Machine-learning estimates, not calculations

Compound, Symmetry, Case, Theory, Remark, Result
HfO2, Pca21, "S on O's site next to interstitial vanadium (V, which isn't a vacancy)", ML-estimated HSE, shallow levels aren't counted, (5+/3+) level relative to the valence band maximum 1.49 eV
zinc blende Si₀.₅Ge₀.₅, -, "complex of the Cu interstitial and Se incorporated on the Si sublattice, alloy in an ordered configuration", ML-HSE, shallow levels aren't counted, (3+/2+) level relative to the valence band maximum 0.05 eV
bixbyite In₂O₃, -, complex of interstitial O and S incorporated on the O sublattice, surrogate HSE, shallow levels aren't counted, (5+/2+) level relative to the valence band maximum 0.91 eV
monoclinic ZrO₂, -, complex of the F interstitial and Te incorporated on the O sublattice, ML-predicted HSE, shallow levels aren't counted, (5+/3+) level relative to the valence band maximum 0.9 eV
alpha-Al₂O₃, R-3c, complex of the N interstitial and Cl incorporated on the O sublattice, estimated HSE, shallow levels aren't counted, (0/2-) level relative to the valence band maximum 7.92 eV
Si-I, -, complex of the Cl interstitial and an Ag substitutional, estimated HSE, shallow levels aren't counted, (1+/0) level relative to the valence band maximum 0.38 eV
2H-WSe₂, -, complex of the K interstitial and the Cu interstitial, estimated HSE, shallow levels aren't counted, (1+/0) level relative to the valence band maximum 1.35 eV
hexagonal La2O3, P-3m1, As on O's site next to Mg on La's site, ML-predicted HSE, shallow levels aren't counted, (1-/2-) level relative to the valence band maximum 2.97 eV
rhombohedral LaAlO3, R-3c, Ni on La's site next to Ti on La's site, ML-estimated HSE, shallow levels aren't counted, (3+/2+) level relative to the valence band maximum 0.05 eV
h-BN, -, complex of the Li interstitial and Ag incorporated on the B sublattice, surrogate HSE, shallow levels aren't counted, acceptor ionization energy (0/1-) 1.71 eV
2H-AlN, -, complex of an Al monovacancy and Li incorporated on the Al sublattice, ML-HSE, shallow levels aren't counted, (1-/2-) level relative to the valence band maximum 2.27 eV
zinc-blende AlAs, F-43m, As on Al's site next to Mg on Al's site, ML-estimated HSE, shallow levels aren't counted, (1+/0) level relative to the valence band maximum 1.04 eV
β-Si₃N₄, -, complex of Re incorporated on the Si sublattice and Ga incorporated on the Si sublattice, estimated HSE, shallow levels aren't counted, (1+/0) level relative to the valence band maximum 1.55 eV
α-quartz SiO₂, -, complex of the vanadium interstitial and C incorporated on the O sublattice, surrogate HSE, shallow levels aren't counted, (1+/0) level relative to the valence band maximum 4.56 eV
ordered Hf₀.₅Zr₀.₅O₂, Pc, "complex of the Be interstitial and Sc incorporated on the Hf sublattice, alloy in an ordered configuration", estimated HSE, shallow levels aren't counted, (1+/1-) level relative to the valence band maximum 4.64 eV